Estimated by a model fitted to DFT

Compound	Functional	Remark	Result
film of NbN(10-10) (P-6m2) on PtGe2(010) (Pnnm)	ML-estimated r2SCAN+rVV10	-	work of separation per unit area 1.8 J m⁻²
film of Th(111) (Fm-3m) on NbN(10-12) (P-6m2)	ML-estimated r2SCAN+rVV10	-	work of separation per unit area 4.05 J m⁻²
film of Nb3B4(101) (Immm) on Mg2Sn(110) (Fm-3m)	ML-estimated r2SCAN+rVV10	this method failed a lab check: work of separation	work of separation per unit area 2.32 J m⁻²
Ga-terminated Ti2GaC(0001)–Co(0001) interface	ML-estimated r2SCAN+rVV10	this method has passed no lab check, and failed one on pairs that react	interface separation energy 3.87 J m⁻²
film of Bi12GeO20(110) (I23) on Ge3N4(10-10) (P31c)	ML-estimated r2SCAN+rVV10	-	work of separation per unit area 1.65 J m⁻²
P4/nmm Ta2Se(001) on Pna21 BeSiN2(100)	ML-estimated r2SCAN+rVV10	this method failed a lab check: work of separation	work of separation per unit area 0.59 J m⁻²
film of NiSb(10-10) (P63/mmc) on ZrRh3(100) (Pm-3m)	ML-estimated r2SCAN+rVV10	-	work of separation per unit area 2.97 J m⁻²
P4/mmm NbIr(101) on P63mc Ru7B3(0001)	ML-estimated r2SCAN+rVV10	-	work of separation per unit area 5.13 J m⁻²
I-4 Ti3Ge(110) on I4/m Ti5Te4(100)	ML-estimated r2SCAN+rVV10	-	work of separation per unit area 1.39 J m⁻²
film of Ti5Si4(001) (P41212) on Mo3Ge(100) (Pm-3n)	ML-estimated r2SCAN+rVV10	-	work of separation per unit area 4.76 J m⁻²
Pnma PbBr2(100) on P63/mmc InSe(0001)	ML-estimated r2SCAN+rVV10	-	work of separation per unit area 0.14 J m⁻²
P6222 TaGe2(10-11) on Cmcm HfSi2(010)	ML-estimated r2SCAN+rVV10	-	work of separation per unit area 3.19 J m⁻²
film of ErMg(100) (Pm-3m) on BaTiO3(100) (Amm2)	ML-estimated r2SCAN+rVV10	this method failed a lab check: work of separation	work of separation per unit area 3.16 J m⁻²
P3121 IrGe4(0001) on P21/c Pd7Se2(100)	ML-estimated r2SCAN+rVV10	-	work of separation per unit area 2.81 J m⁻²
film of Al(100) (Fm-3m) on CsBr(110) (Pm-3m)	ML-estimated r2SCAN+rVV10	this method failed a lab check: work of separation	work of separation per unit area 0.27 J m⁻²
film of Nb3Te4(10-10) (P63/m) on HoTl(110) (Pm-3m)	ML-estimated r2SCAN+rVV10	-	work of separation per unit area 1.67 J m⁻²
film of NbGe2(10-11) (P6222) on Mo3Ge(100) (Pm-3n)	ML-estimated r2SCAN+rVV10	-	work of separation per unit area 3.91 J m⁻²
film of Pd4S(100) (P-421c) on HfZrO4(102) (P21) [ferroelectric hafnia (210)]	ML-estimated r2SCAN+rVV10	this method failed a lab check: work of separation	work of separation per unit area 1.57 J m⁻²
film of WP2(010) (Cmc21) on ZnO(10-10) (P63mc)	ML-estimated r2SCAN+rVV10	this method failed a lab check: work of separation	work of separation per unit area 1.39 J m⁻²
film of SrSn2As2(0001) (R-3m) on ZrS2(0001) (P-3m1)	ML-estimated r2SCAN+rVV10	this method failed a lab check: work of separation	work of separation per unit area 0.35 J m⁻²
F-43m BN(111)B on F-43m ZnTe(111)A	ML-estimated r2SCAN+rVV10	-	work of separation per unit area 1.45 J m⁻²
TiC(110)–AgMg(110) interface	ML-estimated r2SCAN+rVV10	this method has passed no lab check, and failed one on pairs that react	interface separation energy 2.69 J m⁻²
film of Mo5Si3(100) (I4/mcm) on CdO(100) (Fm-3m)	ML-estimated r2SCAN+rVV10	this method failed a lab check: work of separation	work of separation per unit area 2.11 J m⁻²
Cmcm Hf3AlN(010) on Fm-3m RbCl(110)	ML-estimated r2SCAN+rVV10	this method failed a lab check: work of separation	work of separation per unit area 0.77 J m⁻²